the cubic NbIr3 (110)/hexagonal Pt2Si (0001) interface was studied in ML-r²SCAN+rVV10 (remark: this method failed a lab check), where its work of separation W_sep equals 4.61 J/m².